ML-r2SCAN+rVV10 with HSE06 band edges gives CuPd(110) on HfO2(001) (tetragonal zirconia structure) an electron barrier of 2.07 eV.
ML-r2SCAN+rVV10 with HSE06 band edges predicts that iridium(111) on top of BaO-ended barium stannate (001) (cubic perovskite structure) has an electron barrier of 0.33 eV.
ML-r2SCAN+rVV10 with HSE06 band edges predicts that CuAu(101) on top of magnesium oxide (001) (rock salt structure) has an electron barrier of 4.05 eV.
ML-r2SCAN+rVV10 with HSE06 band edges predicts that Rh(001) on Al2O3(11−20) (corundum structure) has an electron barrier of 3.75 eV.
ML-r2SCAN+rVV10 with HSE06 band edges gives nickel(001) on top of calcium zirconate (001) (orthorhombic perovskite structure) an electron barrier of 1.85 eV.
ML-r2SCAN+rVV10 with HSE06 band edges gives rhodium(111) on top of potassium chloride (110) (rock salt structure) an electron barrier of 2.80 eV.
ML-r2SCAN+rVV10 with HSE06 band edges predicts that strontium(111) on top of tin dioxide (110) (rutile structure) has an electron barrier of -0.67 eV.
ML-r2SCAN+rVV10 with HSE06 band edges gives In(101) on CaSnO3(001) (orthorhombic perovskite structure) an electron barrier of 0.63 eV.
ML-r2SCAN+rVV10 with HSE06 band edges predicts that indium(101) on top of disilicon dinitride oxide (010) (sinoite structure) has an electron barrier of 4.16 eV.
ML-r2SCAN+rVV10 with HSE06 band edges predicts that ruthenium(0001) on top of SrO-ended strontium titanate (001) (cubic perovskite structure) has an electron barrier of 1.31 eV.
ML-r2SCAN+rVV10 with HSE06 band edges gives lead(111) on top of silica(001) (α-cristobalite structure) an electron barrier of 3.27 eV.
ML-r2SCAN+rVV10 with HSE06 band edges predicts that Pb(111) on NaTaO3(001) (orthorhombic perovskite structure) has an electron barrier of 0.13 eV.